Machine-learning estimates, not calculations

Zr(0001) on SiO2(0001) (quartz structure) was studied in ML-estimated r²SCAN+rVV10 (remark: this method failed a lab check: a work of adhesion's change between two substrates), where its work of separation W_sep equals 0.45 J/m^2.
YSi2 (10-10) [P6/mmm] on AlO2H (100) [Pnma] was studied in ML-estimated r²SCAN+rVV10 (remark: this method failed a lab check: work of separation), where its work of separation W_sep equals 0.31 J/m^2.
TaB (111) [Cmcm] on Ta2B (101) [I4/mcm] was studied in ML-estimated r²SCAN+rVV10, where its work of separation W_sep equals 7.93 J/m^2.
a La (001) coating on Mo2N (100) was studied in ML-estimated r²SCAN+rVV10 (remark: this method has passed no lab check, and failed one on pairs that react), where its work of separation W_sep equals 2.34 J/m^2.
Within ML-estimated r²SCAN+rVV10, TiAlN2 (001) [P4/mmm] [rock salt (100)] on LaSeF (10-10) [P6_3/mmc] (remark: this method failed a lab check: work of separation) is found to have a work of separation W_sep of 0.98 J/m^2.
Ca(111) on Mg-ended KMgF3(001) (cubic perovskite structure) was studied in ML-estimated r²SCAN+rVV10 (remark: this method failed a lab check: a work of adhesion's change between two substrates), where its work of separation W_sep equals 0.41 J/m^2.
Within ML-estimated r²SCAN+rVV10, Ti3AlN (110) [Pm-3m] on AlGaAs2 (100) [P-4m2] [zincblende (110)] (remark: this method failed a lab check: work of separation) is found to have a work of separation W_sep of 3.4 J/m^2.
P63/mmc LiO(10-12) on Pm-3m BaSnO3(100) was studied in ML-estimated r²SCAN+rVV10, where its work of separation W_sep equals 1.58 J/m^2.
Within ML-estimated r²SCAN+rVV10, Cmcm Nb2B3(010) on P-3m1 Ag2F(10-10) is found to have a work of separation W_sep of 3.13 J/m^2.
Pd16S7 (110) [I-43m] on AgInTe2 (110) [I-42d] was studied in ML-estimated r²SCAN+rVV10 (remark: this method failed a lab check: work of separation), where its work of separation W_sep equals 1.61 J/m^2.
Pnma PdGe(111) on P63/mmc AuSn(10-10) was studied in ML-estimated r²SCAN+rVV10, where its work of separation W_sep equals 1.82 J/m^2.
Within ML-estimated r²SCAN+rVV10, Pd (111) [Fm-3m] on InBi (001) [P4/nmm] is found to have a work of separation W_sep of 1.82 J/m^2.
Within ML-estimated r²SCAN+rVV10, RuO2 (100) [P4_2/mnm] on CaO2 (001) [I4/mmm] (remark: this method failed a lab check: work of separation) is found to have a work of separation W_sep of 0.66 J/m^2.
Within ML-estimated r²SCAN+rVV10, Ge2ON2 (110) [Cmc2_1] on TiO2 (112) [I4_1/amd] is found to have a work of separation W_sep of 1.98 J/m^2.
Within ML-estimated r²SCAN+rVV10, Ag(111) on MoSi2(110) (molybdenum disilicide structure) (remark: this method has passed no lab check, and failed one on pairs that react) is found to have a work of separation W_sep of 2.23 J/m^2.
NiSb (0001) [P6_3/mmc] on ZnSiO3 (100) [C2/c] was studied in ML-estimated r²SCAN+rVV10 (remark: this method failed a lab check: work of separation), where its work of separation W_sep equals 1.72 J/m^2.
Ti6O (0001) [P-31c] on CuPN2 (100) [I-42d] was studied in ML-estimated r²SCAN+rVV10 (remark: this method failed a lab check: work of separation), where its work of separation W_sep equals 4.19 J/m^2.
Within ML-estimated r²SCAN+rVV10, Re (0001) [P6_3/mmc] on Y4C5 (100) [Pbam] is found to have a work of separation W_sep of 2.27 J/m^2.
NdPt2 (100) [Fd-3m] on ScB2 (0001) [P6/mmm] was studied in ML-estimated r²SCAN+rVV10, where its work of separation W_sep equals 4.23 J/m^2.
C (111) [Fd-3m] on Sr4P2O (101) [I4/mmm] was studied in ML-estimated r²SCAN+rVV10, where its work of separation W_sep equals 0.64 J/m^2.
Fm-3m NaBr(110) on F-43m BN(110) was studied in ML-estimated r²SCAN+rVV10, where its work of separation W_sep equals 0.26 J/m^2.
Within ML-estimated r²SCAN+rVV10, ZrGe2 (010) [Cmcm] on MoSi2 (001) [I4/mmm] is found to have a work of separation W_sep of 2.87 J/m^2.
Within ML-estimated r²SCAN+rVV10, Cmcm Pd3Te2(110) on Cmcm ScGe(001) is found to have a work of separation W_sep of 2.26 J/m^2.
TiC (100) [Fm-3m] on V3Ge (100) [Pm-3n] was studied in ML-estimated r²SCAN+rVV10, where its work of separation W_sep equals 2.9 J/m^2.
Cr3C (001) [Pnma] on Pt3Si (110) [C2/m] was studied in ML-estimated r²SCAN+rVV10, where its work of separation W_sep equals 5.07 J/m^2.
Within ML-estimated r²SCAN+rVV10, Ga (111) [Cmce] on HfB2 (11-20) [P6/mmm] is found to have a work of separation W_sep of 3.01 J/m^2.
Within ML-estimated r²SCAN+rVV10, P63/mcm Zr5Si3(0001) on Pmmn RuB2(100) is found to have a work of separation W_sep of 3.76 J/m^2.
YPt2 (110) [Fd-3m] on V3B2 (100) [P4/mbm] was studied in ML-estimated r²SCAN+rVV10, where its work of separation W_sep equals 4.31 J/m^2.
Within ML-estimated r²SCAN+rVV10, Pm-3m KMgH3(110) on P63/mmc CuScO2(11-20) is found to have a work of separation W_sep of 1.16 J/m^2.
Within ML-estimated r²SCAN+rVV10, W (100) [Im-3m] on Nb3Te4 (10-10) [P6_3/m] is found to have a work of separation W_sep of 2.83 J/m^2.
Within ML-estimated r²SCAN+rVV10, RbPrSe2 (10-11) [R-3m] on Nd2O2Te (103) [I4/mmm] is found to have a work of separation W_sep of 0.65 J/m^2.
Ir3Si (101) [I4/mcm] on V5Si3 (110) [I4/mcm] was studied in ML-estimated r²SCAN+rVV10, where its work of separation W_sep equals 5.39 J/m^2.